copper(II) metasilicate (CuSiO3) (C2) by ML-r2SCAN => mean electron effective mass 15.6 electron masses
TiGe2O6 (C2/c) by ML-r²SCAN+U => mean electron effective mass 4.3 electron masses
GeMoSe5 (Pc) by ML-r²SCAN+rVV10 => mean electron effective mass 0.92 electron masses
Fr4FeSbF12 (P4/mmm) by ML-r²SCAN+U+rVV10 => mean electron effective mass 22.5 electron masses
InCoF6 (R-3) by ML-HSE06 with spin-orbit coupling where it matters => mean electron effective mass 15.3 electron masses
NaY(SiO3)2 (R-3) by ML-r2SCAN => mean electron effective mass 0.52 electron masses
TcB12H12 (C2/m) by ML-r²SCAN+rVV10 => mean electron effective mass 6.9 electron masses
Ca2Ni3Si3O13 (P21/m) by ML-r2SCAN => mean electron effective mass 5.6 electron masses